These calculated values have been blurred a little, so none is exact.

In the case of interstitial H in theta-Al2O3 (C2/m), the metastable (0/−1) level's depth below the conduction band minimum from approximate hybrid DFT (HSE06) is about 3.4 eV.
The approximate hybrid DFT (HSE06) number for the metastable (0/−1) level relative to the valence band maximum of the complex formed by N incorporated on the O sublattice and N incorporated on the O sublattice in θ-aluminium oxide is about 4.5 eV.
According to approximate r2SCAN+rVV10, the interfacial work of separation for ZrAl$_3$(001) (I4/mmm) grown on Co$_2$B(101) (I4/mcm) equals 4.0 J/m2.
Question: For the C-decorated (11-24) grain boundary of Ru (interstitial site no. 2), what is the energy of segregation per defect in approximate r2SCAN (Ansatz, on a learned potential's structure, mesh ang: 48)? Answer: about -1.08 eV.
With approximate r2SCAN (VASP, relaxed), the segregation energy with respect to a bulk site for As for Si in plane 1 (site 3, with 4 Ti and 3 Si as neighbours) at a contact of amorphous Ti0.62Si0.38 on Si, sample 2 is about -0.98 eV.
For the binding energy E$_b$ for E$_F$ = E$_v$ + E$_g$/2 (positive = bound) for the complex formed by an O interstitial and Si at a substitutional site in Ge (germanium), the approximate hybrid DFT (HSE06) value is 1.04 eV.
Note on interstitial Na at the Ge/Si$_{0.25}$Ge$_{0.75}$(001) interface (0.79×10¹⁴/cm²) (remark: the alloy is an ordered stand-in): dopant segregation energy (interface minus Ge bulk) with approximate DFT (r2SCAN) is about 0.0 eV.
The (+2/+1) level relative to the valence band maximum obtained with approximate PBE0 for the complex formed by Si incorporated on the B sublattice and S incorporated on the N sublattice in cubic boron nitride is 4.66 eV.
